Machine-learning estimates, not calculations

| formula | functional | remark | result |
|---|---|---|---|
| Fd-3m Bi2Ir2O7(110) on Pm-3m TbHg(110) | ML-r2SCAN+rVV10 | - | separation work 4.12 J/m^2 |
| film of CaAg(001) on NiS(022̄1) | ML-r2SCAN+rVV10 | - | separation work 2.23 J/m^2 |
| film of Nb(110) on RbBr(100) | ML-r2SCAN+rVV10 | this method failed a lab check: work of separation | separation work 0.37 J/m^2 |
| film of TiAlN₂(001) [rock salt (100)] on Mo₃Al₂C(100) | ML-r2SCAN+rVV10 | - | separation work 3.64 J/m^2 |
| film of Ge(110) on La₂Zr₂O₇(110) | ML-r2SCAN+rVV10 | - | separation work 0.9 J/m^2 |
| film of NdGa₂(0001) on SnS₂(0001) | ML-r2SCAN+rVV10 | this method failed a lab check: work of separation | separation work 2.8 J/m^2 |
| film of TiC(100) on Sr₂B₂O₅(001) | ML-r2SCAN+rVV10 | this method failed a lab check: work of separation | separation work 0.71 J/m^2 |
| film of Au(110) on KrF₂(101) | ML-r2SCAN+rVV10 | this method failed a lab check: work of separation | separation work 1.51 J/m^2 |
| Nb₂C(011̄2)/CoAl(110) interface | ML-r2SCAN+rVV10 | this method has passed no lab check, and failed one on pairs that react | ideal work of separation (W_sep) 3.33 J/m^2 |
| film of TlCl(100) on BaSb₂O₆(101̄1) | ML-r2SCAN+rVV10 | - | separation work 0.24 J/m^2 |
| film of Li₃Sb(111) on GaPO₄(0001) | ML-r2SCAN+rVV10 | - | separation work 2.61 J/m^2 |
| film of TaNi₂(001) on Mo₃Te₄(101̄1) | ML-r2SCAN+rVV10 | - | separation work 2.2 J/m^2 |